Machine-learning estimates, not calculations

At the estimated HSE06 level, a nearest-neighbor pair of Sr at a Hf site and Re replacing a Hf atom in Hf0.5Zr0.5O2 in hafnia's polar orthorhombic form, with Hf and Zr in alternate (001) planes shows a charge-conserving binding energy for Re_Hf(+3) + Sr_Hf(-2) → Re_Hf–Sr_Hf(+1) of 1.23 eV.